Learned estimates of DFT results for possibly hypothetical materials (not simulated directly).

Crystal; Space group; Case; Method; Remark; Transition level ε(0/1+) measured from the VBM [eV]
Zr3SiSe8; Cm; Si_i; ML-DD-RSH-CAM; further charges may be stable; 1.14